# Output of a DFT surrogate for known or invented materials (not calculations)

Within ML-r2SCAN with HSE06 band edges, Cl on O's site in Y3AlO6 (space group Cmc21) (remark: further charges may be stable) is found to have an acceptor level (0/1−) above Ev of 5.38 eV. The (101) surface of K₂Pd₂Sn intermetallic (space group Immm, orthorhombic) was studied in ML-r2SCAN+rVV10, where its vacuum work function equals 2.38 eV. Ni₅MnSe (nickel manganese selenide) (space group P4/mmm, tetragonal) was studied in ML-r2SCAN, where its Drude plasma energy ħΩ_p equals 2.84 eV. Within ML-HSE06, zinc-site gadolinium in Zn₄P₆N₁₂S (space group I-43m, cubic) (remark: further charges may be stable; 4f levels left out) is found to have a donor level (1+/0) above Ev of 4.95 eV. Na5Ca2CuO6 (space group P42/n) was studied in ML-r2SCAN+U+rVV10, where its effective hole mass equals 10.0 m0. Within ML-r2SCAN+rVV10 with HSE06 band edges, Li on Zn's site in Zn2Sn2As3P (space group C2) (remark: further charges may be stable) is found to have an acceptor level (0/1−) above Ev of 0.01 eV. C6H5N3 (space group I41cd) was studied in ML-r2SCAN, where its static k value equals 3.62. Within ML-r2SCAN+U, BaP4O9 (space group P4/n) is found to have a shear modulus of elasticity of 28.6 GPa. The (321) surface of ThOs4P12 (space group Im-3) (from the bulk band edges) was studied in ML-HSE06, where its VBM depth below vacuum equals 4.54 eV. Within ML-PBEsol, Ti₆AlBi intermetallic (space group P-6m2, hexagonal) is found to have an incompressibility of 119 GPa. glassy C₈₅H₁₅ (at.%, density 2.624 g/cm³) was studied in ML-r2SCAN+rVV10 (remark: a learned potential made the glass), where its energy of formation from the elements equals 0.50 eV per atom. The (211) surface of ZrNbCo₄ intermetallic (space group F-43m, cubic) was studied in ML-r2SCAN, where its surface energy σ equals 2.51 J/m2. Within ML-HSE06, BaSrDySbO₆ (space group F-43m, cubic) (remark: 4f levels left out) is found to have an estimated energy band gap of 5.64 eV. Within ML-r2SCAN, the (0001) surface of Ta2Ti7Ge6Ir (space group P-31m) is found to have a surface energy σ of 1.75 J/m2. Within ML-r2SCAN, amorphous Zn35Sb30Ga18In17 oxide (remark: a learned potential made the glass) is found to have a total dielectric constant (electronic + ionic) of 14.3. Bi2MoO6 (space group P2/m) was studied in ML-HSE06, where its estimated energy band gap equals 2.45 eV.